Estimates for ideal, clean interfaces

fcc silver(100)/L12 CuAu3(111) was studied in ML-estimated r²SCAN+rVV10, where its W_sep equals 2.31 J/m².